Machine-learning estimates, not calculations

Pnma PrScO3(001) on P4mm PbTiO3(100) by ML-estimated r2SCAN+rVV10 => work of separation 1.97 J m⁻²
Tl(0001) on C-ended WC(0001) (tungsten carbide structure) by ML-estimated r2SCAN+rVV10 (remark: this method has passed no lab check, and failed one on pairs that react) => work of separation 2.02 J m⁻²
Cmcm BaPd(010) on I4/mmm In(001) by ML-estimated r2SCAN+rVV10 => work of separation 1.26 J m⁻²
monoclinic ScTaO4(110) on a zinc-blende AlSb(110) substrate by ML-estimated r2SCAN+rVV10 => work of separation 0.82 J m⁻²
Pa-3 RuTe2(111) on P63mc BeO(10-10) by ML-estimated r2SCAN+rVV10 => work of separation 0.37 J m⁻²
fcc Ag(100) on a WC-type ZrTe(11-20) substrate by ML-estimated r2SCAN+rVV10 => work of separation 1.39 J m⁻²
tetragonal Fe2B(101) on a D0a TaNi3(001) substrate by ML-estimated r2SCAN+rVV10 => work of separation 4.3 J m⁻²
fcc Al(100) on an orthorhombic Sb2S3(101) substrate by ML-estimated r2SCAN+rVV10 (remark: this method failed a lab check: work of separation) => work of separation 0.86 J m⁻²
CoAl(110)/rock salt-type BaO(001) interface by ML-estimated r2SCAN+rVV10 (remark: this method failed a lab check: a work of adhesion's change between two substrates) => work of separation 0.7 J m⁻²
TiAl(101)/Si-terminated W5Si3-type W5Si3(110) interface by ML-estimated r2SCAN+rVV10 (remark: this method has passed no lab check, and failed one on pairs that react) => work of separation 3.33 J m⁻²
Pnnm CuSe2(010) on P63/mmc Sc2O2S(0001) by ML-estimated r2SCAN+rVV10 (remark: this method failed a lab check: work of separation) => work of separation 0.27 J m⁻²
hexagonal Ti(10-10) on a cubic HoTl(100) substrate by ML-estimated r2SCAN+rVV10 => work of separation 3.12 J m⁻²
tetragonal NbAs(001) on a hexagonal AuSn(10-10) substrate by ML-estimated r2SCAN+rVV10 => work of separation 2.76 J m⁻²
orthorhombic CaBr2(110) on an orthorhombic Rb2PtS2(013) substrate by ML-estimated r2SCAN+rVV10 => work of separation 0.65 J m⁻²
tetragonal V3B2(201) on a cubic LaMg(110) substrate by ML-estimated r2SCAN+rVV10 => work of separation 3.03 J m⁻²
tetragonal NbTe4(100) on a fcc Co(111) substrate by ML-estimated r2SCAN+rVV10 => work of separation 1.51 J m⁻²
P42/n Zr3Si(100) on I4mm BaSrTi2O6(110) [perovskite (100)] by ML-estimated r2SCAN+rVV10 (remark: this method failed a lab check: work of separation) => work of separation 2.93 J m⁻²
Im-3m Fe(100) on P63/mmc SrAgP(10-10) by ML-estimated r2SCAN+rVV10 (remark: this method failed a lab check: work of separation) => work of separation 1.96 J m⁻²
Ir(001)/orthorhombic perovskite-type LaInO3(100) interface by ML-estimated r2SCAN+rVV10 (remark: this method failed a lab check: a work of adhesion's change between two substrates) => work of separation 2.42 J m⁻²
P63/mmc ZrNi3(10-10) on P63/mmc Lu(10-10) by ML-estimated r2SCAN+rVV10 => work of separation 4.17 J m⁻²
cubic NiMnSb(110) on a rhombohedral BaTiO3(11-20) substrate by ML-estimated r2SCAN+rVV10 (remark: this method failed a lab check: work of separation) => work of separation 1.79 J m⁻²
Fm-3m InTe(110) on R-3c PrAlO3(11-20) by ML-estimated r2SCAN+rVV10 (remark: this method failed a lab check: work of separation) => work of separation 0.82 J m⁻²
hexagonal Hf(0001) on an orthorhombic Ag2SO4(011) substrate by ML-estimated r2SCAN+rVV10 (remark: this method failed a lab check: work of separation) => work of separation 2.86 J m⁻²
hexagonal Ti5Si3(10-10) on a cubic Tm2O3(110) substrate by ML-estimated r2SCAN+rVV10 (remark: this method failed a lab check: work of separation) => work of separation 2.95 J m⁻²